Machine-learning estimates, not calculations

Cmcm CsCuO(100) on I-42d SiO2(001) by estimated r2SCAN+rVV10 => work of separation 2.4 J/m²
film of Ca (111) on MgGa2O4 (001) by estimated r2SCAN+rVV10 (remark: this method failed a lab check: a work of adhesion's change between two substrates) => work of separation 1.5 J/m²
fcc Ag (100)/L12 Ni3Si (100) stack by estimated r2SCAN+rVV10 => work of separation 3 J/m²
β-W (111)/orthorhombic HfSi2 (010) stack by estimated r2SCAN+rVV10 => work of separation 4.9 J/m²
Pm-3n Nb3Ge(111) on P63/mmc MoS2(0001) by estimated r2SCAN+rVV10 (remark: this method failed a lab check: work of separation) => work of separation 1.4 J/m²
Pm-3m HfRu(110) on P213 RhSi(110) by estimated r2SCAN+rVV10 => work of separation 4.3 J/m²
rhombohedral RbHoSe2 (11-20)/hexagonal CdSe (10-10) stack by estimated r2SCAN+rVV10 => work of separation 0.6 J/m²
tetragonal CuAu (001)/orthorhombic BaZnOS (001) stack by estimated r2SCAN+rVV10 (remark: this method failed a lab check: work of separation) => work of separation 1.1 J/m²